| compound | theory | remark | formation energy [eV/atom] |
|---|---|---|---|
| amorphous Zn60In24Ga10Al6 oxide | ML-r²SCAN+rVV10 | a learned potential made the glass | -1.76 |
| amorphous Fe59Ir34P7 | ML-DFT-r2SCAN | a learned potential made the glass | -0.02 |
| amorphous Ge37Si10S25Te28 | ML-r²SCAN+rVV10 | a learned potential made the glass | -0.12 |
| amorphous Si41Te59 | ML-r²SCAN+rVV10 | a learned potential made the glass | 0.04 |
| amorphous 40.7SnO2–39.5SiO2–14.4Ga2O3–5.4In2O3 (mol%) | ML-r²SCAN+rVV10 | a learned potential made the glass | -2.18 |
| amorphous H27C30P22N21 at 2.577 g/cm³ | ML-r²SCAN+rVV10 | a learned potential made the glass | -0.14 |
| amorphous Sb23Si5Se72 | ML-r²SCAN+rVV10 | a learned potential made the glass | -0.13 |
| amorphous 26.6In2O3–44.3SnO2–17.7ZnO–11.4GeO2 (mol%) | ML-r²SCAN+rVV10 | a learned potential made the glass | -1.75 |
| amorphous 76TiO2–15GeO2–9SiO2 (mol%) | ML-r²SCAN+rVV10 | a learned potential made the glass | -3.02 |
| amorphous Fe20Te47Se33 | ML-r²SCAN+rVV10 | a learned potential made the glass | -0.07 |
| amorphous Fe76B6Hf18 | ML-DFT-r2SCAN | a learned potential made the glass | 0.03 |
| amorphous W51Ni49 | ML-DFT-r2SCAN | a learned potential made the glass | 0.23 |
| amorphous Si0.75Hf0.25O1.825N0.117 | ML-r²SCAN+rVV10 | a learned potential made the glass | -2.98 |
| amorphous Sb19In7Se41Sn33 | ML-r²SCAN+rVV10 | a learned potential made the glass | -0.21 |
| amorphous Ga7S9Se84 | ML-r²SCAN+rVV10 | a learned potential made the glass | -0.01 |
| amorphous 83.1ZnO–12.4In2O3–4.5SiO2 (mol%) | ML-r²SCAN+rVV10 | a learned potential made the glass | -1.68 |